crystal & symmetry & system & theory & remark & result \\
\hline
tetragonal VNi$_{12}$Sn$_3$ (110) & P4/mmm, #123 & - & ML-r²SCAN & - & workfunction 4.37 eV \\
Au(001) on TaC(110) (rock salt structure) & - & - & ML-r2SCAN+rVV10 & this method failed a lab check & interfacial cleavage energy 3.03 J/m² \\
non-crystalline ZrO$_2$–HfO$_2$–Al$_2$O$_3$ (47.8 mol% ZrO$_2$, 41.1 mol% HfO$_2$, 11.1 mol% Al$_2$O$_3$) & - & - & ML-r2SCAN with HSE06's shift & a learned potential made the glass; this method failed a lab check & estimated Tauc optical gap 5.29 eV \\
monoclinic strontium nitride chloride (Sr$_2$NCl) & P2$_1$/m, #11 & - & ML-HSE06 & - & electronic part of the relative permittivity (ε$_{el}$) 4.08 \\
amorphous Sb32Ge17Se51 & - & - & ML-r²SCAN & a learned potential made the glass & DC dielectric constant 22.7 \\
PrEu5Hf3Ge6O24 & P-3m1 & - & ML-r²SCAN & - & heat of formation -2.82 eV atom⁻¹ \\
rhombohedral Ba$_6$SbO$_4$(PO$_4$)$_3$ & R3m, #160 & neutral O vacancy defect, in the oxygen-rich limit & ML-r²SCAN & - & formation energy E$_f$ 2.51 eV \\
hexagonal gold (Au) & P6$_3$/mmc, #194 & dilute limit of Cu doping & ML-r²SCAN & - & solution energy referenced to the solute's elemental chemical potential 0.07 eV \\